{"compound": "SeO₃", "space_group": "P2₁/c, #14", "system": "T = 300 K", "method": "ML-r2SCAN", "lattice thermal conductivity along the c axis [W m⁻¹ K⁻¹]": 4}
{"compound": "Al₈InGa₇Sb₁₄As₂", "space_group": "R3m, #160", "system": "T = 300 K", "method": "ML-r2SCAN+rVV10", "lattice thermal conductivity along the c axis [W m⁻¹ K⁻¹]": 16}
{"compound": "Ca₈PtGe₁₅O₄₀", "space_group": "C2, #5", "system": "T = 300 K", "method": "ML-r2SCAN", "lattice thermal conductivity along the c axis [W m⁻¹ K⁻¹]": 4}
{"compound": "SbMoF₆", "space_group": "R-3, #148", "system": "T = 300 K", "method": "ML-r2SCAN+U", "lattice thermal conductivity along the c axis [W m⁻¹ K⁻¹]": 2.0}
{"compound": "ordered Sn₀.₂₅Ge₀.₅Si₀.₂₅", "space_group": "I-42d, #122", "system": "T = 300 K", "method": "ML-r2SCAN", "lattice thermal conductivity along the c axis [W m⁻¹ K⁻¹]": 30}
{"compound": "Ca₁₅Hf₂Ti₄N₁₈", "space_group": "C2/m, #12", "system": "T = 300 K", "method": "ML-r2SCAN", "lattice thermal conductivity along the c axis [W m⁻¹ K⁻¹]": 4}
{"compound": "MgVO₃F", "space_group": "P2₁/m, #11", "system": "T = 300 K", "method": "ML-r2SCAN", "lattice thermal conductivity along the c axis [W m⁻¹ K⁻¹]": 4}
{"compound": "Li₆MgSnTe₄S", "space_group": "P6₃, #173", "system": "T = 300 K", "method": "ML-r2SCAN", "lattice thermal conductivity along the c axis [W m⁻¹ K⁻¹]": 1.4}
{"compound": "KBaNi3Sb3C4O17", "space_group": "R32", "system": "at 300 K", "method": "ML-r2SCAN", "lattice thermal conductivity along the c axis [W m⁻¹ K⁻¹]": 1.1}
{"compound": "BiGe₂P₃", "space_group": "Cc, #9", "system": "T = 300 K", "method": "ML-r2SCAN", "lattice thermal conductivity along the c axis [W m⁻¹ K⁻¹]": 3.2}
{"compound": "Nd2Zn2SbAsO2", "space_group": "I-4", "system": "at 300 K", "method": "ML-r2SCAN", "lattice thermal conductivity along the c axis [W m⁻¹ K⁻¹]": 2.1}
{"compound": "Na2CdSnSe4", "space_group": "I-42m", "system": "at 300 K", "method": "ML-r2SCAN", "lattice thermal conductivity along the c axis [W m⁻¹ K⁻¹]": 1.0}
{"compound": "CoSnBrF₃", "space_group": "C2/c, #15", "system": "T = 300 K", "method": "ML-r2SCAN", "lattice thermal conductivity along the c axis [W m⁻¹ K⁻¹]": 1.1}
{"compound": "In₂SnO₅", "space_group": "Cmcm, #63", "system": "T = 300 K", "method": "ML-r2SCAN", "lattice thermal conductivity along the c axis [W m⁻¹ K⁻¹]": 9}
{"compound": "Y3In3ZrSe8", "space_group": "R-3m", "system": "at 300 K", "method": "ML-r2SCAN+rVV10", "lattice thermal conductivity along the c axis [W m⁻¹ K⁻¹]": 0.5}
{"compound": "Sr2Mg5ZnO8", "space_group": "Cm", "system": "at 300 K", "method": "ML-r2SCAN", "lattice thermal conductivity along the c axis [W m⁻¹ K⁻¹]": 4}